formula & symmetry & system & method & remark & result \\
\hline
K$_2$S$_{11}$ & C2, no. 5 & - & ML-DFT-HSE06 & - & predicted band gap 2.62 eV \\
WSi$_2$As$_4$ & P$\bar{6}$m2, no. 187 & - & ML-DFT-r2SCAN & - & bulk modulus 36.2 GPa \\
ZrNi$_3$/In$_2$AsP(001) contact & - & - & ML-DFT-r2SCAN & - & interface energy 0.45 J/m² \\
tetragonal InGaP$_2$(112) [zincblende (110)] with a cubic Pd(110) overlayer, coincidence cell 2 & - & - & ML-r2SCAN+rVV10 with HSE06 band edges & this method failed a lab check & electron barrier 0.99 eV \\
WSn$_3$B & Pm$\bar{3}$m, no. 221 & (211) surface & ML-r2SCAN+rVV10 & - & surface energy 0.65 J/m2 \\
junction between β-AlIn$_{0.5}$Ga$_{0.5}$O$_3$ and β-(Al$_{0.25}$Ga$_{0.75}$)$_2$O$_3$, (010) orientation, at the in-plane lattice constant of β-Ga$_2$O$_3$ & - & - & an ML model of a dielectric-dependent hybrid + SOC & this method failed a lab check & hole barrier from the first layer into the second -0.12 eV \\
Si$_{0.6}$Sc$_{0.26}$La$_{0.14}$O$_{1.8}$ glass & - & - & ML-DFT-r2SCAN & a learned potential made the glass & predicted gap with tail states 4.40 eV \\
Nb$_2$AlZn$_5$Sn$_4$Mo$_2$ & P2$_1$/m, no. 11 & - & ML-DFT-r2SCAN & - & plasma frequency 2.53 eV \\
Mo$_2$O$_3$ & R$\bar{3}$c, no. 167 & - & ML-DFT-HSE06 & - & electronic permittivity 6.85 \\
CdTe & F-43m & Cd migration by the vacancy mechanism, charge: 2, path: the easiest & ML-HSE06 on a learned potential's paths & - & migration barrier 0.96 eV \\
orthorhombic Rb$_2$MoO$_4$ & Pnma, no. 62 & - & ML-DD-RSH-CAM with spin-orbit coupling & - & predicted band gap 8.73 eV \\
non-crystalline Zr$_{0.54}$W$_{0.1}$B$_{0.23}$P$_{0.13}$ & - & - & ML-DFT-r2SCAN & a learned potential made the glass & density 7.17 g/cm³ \\